Approximate values from a learned model for real and hypothetical materials (not simulated directly):

[ML-r²SCAN] Ba3SrCa4O8 [Pa-3] (remark: without LO-TO splitting): highest Γ-point phonon frequency = 497 cm-1
[ML-r²SCAN+rVV10 with HSE06 band edges] V(110) on CaZrO3(001) (orthorhombic perovskite structure): n-type SBH = 0.9 eV
[ML-r²SCAN] monoclinic Dy2O3 [C2/m, monoclinic]: average electron effective mass = 1.1 m₀
[ML-r²SCAN] trigonal RuOs2Ir6Y2Ce4 (10-11) surface [P-31m, trigonal]: surface energy γ = 1.7 J/m²
[ML-r²SCAN+rVV10] triclinic Bi15AlO8F32 (01-1) surface [P1, triclinic]: surface energy γ = 0.5 J/m²
[ML-r²SCAN with HSE06's shift] melt-quenched amorphous Sn0.07Te0.44Se0.49 (remark: a learned potential made the glass; this method failed a lab check): estimated optical gap E_opt from Tauc extrapolation = 0.7 eV
[ML-r²SCAN with HSE06 band edges] hexagonal SiC [P6_3mc, hexagonal], B-on-Si substitution (remark: further charges may be stable): (0/−) charge transition level above the VBM = 0.3 eV
[ML-r²SCAN+rVV10] Ca(OH)2 [P-3m1], H and O on each other's sites, charge: 0: E_f (close antisite pair) = 4.6 eV
[ML-r²SCAN] triclinic CuY2ErO6 [P-1, triclinic], neutral vacancy on the O sublattice, oxygen-rich environment: defect formation energy = 2.2 eV
[ML-r²SCAN] cubic Zr [Im-3m, cubic], Ti as a dilute alloying solute: dissolution energy from the elemental solute = 0.3 eV
[ML-GGA-PBEsol] hexagonal SnInCa (11-24) surface [P6_3/mmc, hexagonal]: surface energy γ = 0.6 J/m²
[ML-r²SCAN] O-terminated diamond(001) with a Ni2Si overlayer: energy per unit interface area = -1.2 J/m²
[ML-r²SCAN+rVV10 with HSE06 band edges] rhombohedral Al3Ba3Sb5 [R-3c, rhombohedral], vacancy on the Sb sublattice, under the most favorable growth conditions for the defect (remark: further charges may be stable): energy of defect formation with the Fermi level at the gap centre = 1.7 eV
[ML-r²SCAN] Nd3Si2S8Br [C2/c]: heat of formation = -1.7 eV/atom
[ML-r²SCAN+rVV10] tetragonal C12H12Ag2N8Zn [P-42_1c, tetragonal]: hole effective mass = 5 m₀
[ML-r²SCAN+rVV10] 1L ZrSe2/NbS2 interface: Wad (unrelaxed) = 0.3 J/m²
[ML-r²SCAN] BaCr3Nb [P4/mmm]: heat of formation = 0.3 eV/atom
[ML-RPBE] tetragonal ZnRh2Au (001) surface [P4/mmm, tetragonal]: RPBE Ead(COOH) = -0.4 eV
[ML-r²SCAN+rVV10] film of CuBr(110) on Sr2Ta2O7(010) (remark: this method failed a lab check): work of separation per unit area = 0.5 J/m²
[ML-r²SCAN+rVV10 with HSE06 band edges] monolayer GeS on TiSe2 (remark: this method failed a lab check): n-type SBH = 2.1 eV
[ML-r²SCAN] orthorhombic Pd3CaAs [Imma, orthorhombic]: free-carrier plasma frequency = 3.3 eV
[ML-r²SCAN+rVV10] P63/mmc Ta2GaC(0001) on I4/mmm In(110) (remark: this method failed a lab check): work of separation per unit area = 3.0 J/m²
[ML-r²SCAN] CdGa6Hg3Bi2 [Imm2], (051) surface: work function = 4.1 eV
[ML-r²SCAN] orthorhombic SnP4O11 [Cmce, orthorhombic]: ion-clamped dielectric constant = 2.7
[ML-r²SCAN+rVV10] melt-quenched amorphous aluminum hafnium lanthanum oxynitride (Hf/(Al+Hf+La) = 0.2, La/(Al+Hf+La) = 0.1, N/(N+O) = 0.13) (remark: a learned potential made the glass): formation energy = -3.1 eV/atom
[ML-GW (G₀W₀@r²SCAN)] triclinic Sc2Lu4Ca3S12 [P1, triclinic]: estimated E_gap = 3.4 eV
[ML-r²SCAN with HSE06 band edges] orthorhombic LaSiBi3O8 [Imm2, orthorhombic], Sr-on-La substitution (remark: further charges may be stable): (+/0) charge transition level above the VBM = 0.3 eV
[ML-r²SCAN] tetragonal Zn3Y2Er (001) surface [P4/mmm, tetragonal]: work function = 3.7 eV
[ML-r²SCAN] orthorhombic Gd3GeO5N (221) surface [Cmc2_1, orthorhombic]: ionization potential (IP) = 4.9 eV
[ML-HSE] orthorhombic Ag2ErTbSe4 [Cmm2, orthorhombic], Zr-on-Tb substitution (remark: further charges may be stable; 4f levels left out): (+/0) charge transition level above the VBM = 1.2 eV
[ML-r²SCAN] cubic Pt2Ir3V14Mn21 (210) surface [Fm-3m, cubic]: surface energy γ = 2.3 J/m²
[ML-r²SCAN] trigonal SnBa2O3 [P-3, trigonal]: κL (avg., isotopically pure, 300 K, r2SCAN-BTE) = 1.4 W/m-K